Estimates, from a fitted model

ML-estimated C13 [GPa]
Ba₂Y: 9.9
KCe₂NbS₆: 23.6
ZrB₂Ir₃: 238
LiCu₃: 83
Na3Cd9Pd2Au: 38.8
YbVTi₃O₁₀: 113
hexagonal F₂ (P6₃/mmc): 2.27
Sr₀.₈Be₁.₂HfO₄: 84
Mn₀.₉₈Mg₀.₀₁Ca₀.₀₁Si₀.₀₃C₀.₉₇O₃: 76
MnTeF6: 15.0
hexagonal Mn₁.₅₄Sn₂.₄₆ (P6₃/mmc): 28.0
NaPrSe₂: 22.2
InAsS4: 22.3
Sr(HO)₂: 10.4
TlHo₀.₉₄La₀.₀₆Te₂: 23.9
Pd₅SnP: 129